Machine-learning estimates, not calculations

| compound | case | functional | remark | result |
|---|---|---|---|---|
| rutile TiO2 | substitutional Sr on the Ti site as a nearest neighbour of Cl at a site normally held by O | surrogate HSE06 | shallow levels aren't counted | transition level above valence band (+1/-1) 0.7 eV |
| β-Ga2O3 | nearest-neighbour configuration of Na occupying one Ga site and F at a site normally held by O | surrogate HSE06 | shallow levels aren't counted | E(+1/0) − E_VBM 0.8 eV |
| hexagonal La2O3 | germanium in place of one lanthanum atom paired with magnesium at a lanthanum site | ML-HSE06 | shallow levels aren't counted | (0/-2) level measured from the valence band maximum 3.52 eV |
| bulk 2H-MoS2 | C_Mo-F_S pair | estimated HSE06 | shallow levels aren't counted | transition level above valence band (0/-1) 0.55 eV |
| low quartz (SiO2) | complex of a B_Si substitution and a Zn atom occupying a Si site | estimated HSE06 | shallow levels aren't counted | location of ε(-1/-2) above the valence band edge 3.15 eV |
| Hf0.5Zr0.5O2 in hafnia's polar orthorhombic form, with Hf and Zr in alternate (001) planes | Ca on Zr's site next to Mn on Hf's site | ML-HSE06 | shallow levels aren't counted | thermodynamic charge transition level (-2/-3) from the valence band 2.27 eV |
| zircon-type HfSiO4 | C on the O sublattice paired with Ga on the Si sublattice at nearest-neighbour distance | surrogate HSE06 | shallow levels aren't counted | transition level above valence band (+5/+3) 2 eV |
| monoclinic HfO2 | Be interstitial and a single Nb atom replacing Hf on neighbouring sites | estimated HSE06 | shallow levels aren't counted | +1/-1 level, VBM-referenced 4.71 eV |
| wurtzite GaN | complex of substitutional silver on the gallium sublattice and an Y_Ga substitution | ML-HSE06 | shallow levels aren't counted | transition level above valence band (0/-1) 0.92 eV |
| 4H-SiC | complex of Mg replacing a Si atom and O replacing a Si atom | ML-HSE06 | shallow levels aren't counted | position of the -1/-2 level above the VBM 2.18 eV |
| rock-salt MgO | Ti-on-Mg substitution adjacent to substitutional Ti on the Mg site | estimated HSE06 | shallow levels aren't counted | thermodynamic +2/+1 level above the valence band 4.3 eV |
| rutile GeO2 | interstitial Cu next to interstitial Na | ML-estimated HSE06 | shallow levels aren't counted | ε(+3/+2) − E_V 1.4 eV |